Q: What does ML-DFT-r2SCAN give for V2Bi4S11 (space group Cm)?
A: The electron polaron mass is 2.3 m_e.

Task: estimate the ML-DFT-r2SCAN result for Y2O2SiC (space group Immm).
Answer: width of hyperbolic range 1.15 eV

Task: estimate the ML-DFT-r2SCAN result for SiRuPtRh4Au5 (space group P4/mmm).
Answer: log moment slope with log volume 5.4

Q: What does ML-DFT-r2SCAN give for Ga2Mg2CaN4 (space group Cm)?
A: The density is 4.2 g/cm³.